Surrogate-model predictions

formula & method & remark & W$_{sep}$ [J m⁻²] \\
\hline
Ta (110) on a Th$_2$N$_2$Te (103) substrate & estimated r2SCAN+rVV10 & this method failed a lab check: work of separation & 2.21 \\
CuAu (001) on a TiSi (110) substrate & estimated r2SCAN+rVV10 & - & 3.45 \\
Ag (100) on a BiInO$_3$ (110) substrate & estimated r2SCAN+rVV10 & this method failed a lab check: work of separation & 0.72 \\
LiTl (110) on a TiGe$_2$ (111) substrate & estimated r2SCAN+rVV10 & - & 1.19 \\
P-6m2 TaN(10-10) on Immm RbO(001) & estimated r2SCAN+rVV10 & this method failed a lab check: work of separation & 0.55 \\
Sn (110) on a RuAs$_2$ (001) substrate & estimated r2SCAN+rVV10 & this method failed a lab check: work of separation & 1.78 \\
Fm-3m ErAs(100) on R-3m Ba2PCl(10-14) & estimated r2SCAN+rVV10 & this method failed a lab check: work of separation & 0.73 \\
Zr (0001) on a CuAu (001) substrate & estimated r2SCAN+rVV10 & - & 3.97 \\
WSi$_2$ (110) on a TiSe$_2$ (0001) substrate & estimated r2SCAN+rVV10 & - & 0.95 \\
Pnma SrRuO3(010) on Fm-3m BaO(100) & estimated r2SCAN+rVV10 & this method failed a lab check: work of separation & 3.13 \\
I41/amd Sn(110) on Fm-3m PaAs(100) & estimated r2SCAN+rVV10 & - & 1.36 \\
Ta$_5$Si$_3$ (101) on a TaGe$_2$ (10$\bar{1}$1) substrate & estimated r2SCAN+rVV10 & - & 3.52 \\